Read every value below as a machine-learned estimate of what the stated method would give, not as a calculation or measurement. Some random noise has been added.

The surrogate HSE06 result for the binding energy of the complex (neutral defects, positive if bound) of a P–Ba defect pair (PSi–BaGe) in zinc-blende Si0.5Ge0.5 (long-range-ordered alloy) is 2.31 eV.
Going by surrogate HSE06, the interstitial detachment energy (cost of moving the added interstitial far from the cluster, all species neutral) for the Sn3V cluster in germanium with the Cr_i defect attached should be 2.1 eV.
Entry for a niobium–gold defect pair (Nb_Ge–Auᵢ) in zinc-blende SiGe (ordered alloy structure): surrogate HSE06 Eb (neutral defects, positive if bound) = 3.03 eV.
Modelling the Y_{Si}-Sb_{Ge} associate in zinc-blende SiGe (ordered alloy structure) with surrogate HSE06, one finds that the binding energy (neutral pair from neutral constituents, > 0 is attractive) is about 1.9 eV.
The table lists the surrogate HSE06 binding energy (positive if they attract) (between neutral defects) for interstitial Au next to interstitial Ru in zinc-blende SiGe (F-43m, an ordered alloy) as about 0.34 eV.
With the surrogate HSE06 functional, the binding energy Eb (energy released on pairing) for neutral defects for the Ptᵢ–Ni(Ge) complex in zinc-blende SiGe (compositionally ordered alloy) works out to 2.02 eV.
Evaluating the E_bind (isolated defects minus complex) for neutral pair from neutral constituents for the complex formed by Be on the Ge site and S at an interstitial site in zinc-blende SiGe (#216, ordered arrangement of the alloy atoms) with surrogate HSE06 gives 1.8 eV.
In the case of an extra oxygen atom between lattice sites trapped by a complex of one vacancy and four Si on adjoining lattice sites in diamond-cubic Ge (Fd-3m) (remark: all defects neutral), the stepwise interstitial binding energy from surrogate HSE06 is 2.9 eV.
When an Ag–Zr defect pair (Ag_i–Zr_Ge) in zinc-blende SiGe (ordered alloy phase) is treated with surrogate HSE06, the E_b for neutral pair from neutral constituents (positive = bound) is 2.31 eV.
System: a complex of cobalt at an interstitial site and palladium at an interstitial site in elemental silicon-I; functional: surrogate HSE06; pairing energy (neutral pair from neutral constituents, > 0 is attractive): 1.6 eV.
The surrogate HSE06 overall cluster binding energy (all species neutral, positive when more stable than the fully separated parts) for a monovacancy with one Ge and one Te substituted in its first shell in Si is 3.9 eV.
Our surrogate HSE06 estimate of the binding energy (positive if they attract) (between neutral defects) for the complex formed by Pt at a substitutional site and Hf at a substitutional site (Pt_{Si}–Hf_{Si}) in diamond cubic silicon is 1.4 eV.
Surrogate HSE06 | silver at an interstitial site added to a complex of one vacancy and one In on adjoining lattice sites in silicon | interstitial detachment energy (cost of moving the added interstitial far from the cluster, all species neutral) | 3.6 eV
In the case of the Pt$_\text{Ge}$–Na$_\text{i}$ complex in Ge (germanium), the pair binding energy for neutral pair from neutral constituents (positive = bound) from surrogate HSE06 is 1.5 eV.
System: the vacancy-dopant cluster N2AsV in diamond-cubic germanium; functional: surrogate HSE06; total association energy (energy released when the vacancy and all dopants come together, all species neutral): about 4.8 eV.
This section concerns the defect in Ge made by adding interstitial sodium to a single As3V defect, whose trap binding energy (last interstitial only, all species neutral, positive if trapped) in surrogate HSE06 is 1.5 eV.
Going by surrogate HSE06, the pair binding energy (neutral pair from neutral constituents, energy cost of separating the pair) for the Mn-Ga pair (Mn_i–Ga_Si) in zinc-blende GeSi (an ordered alloy) should be about 1.1 eV.
We consider a pair made of a substitutional rhenium atom and a substitutional tungsten atom in Ge, for which the surrogate HSE06 binding energy (positive if they attract) (between neutral defects) is about 1.5 eV.
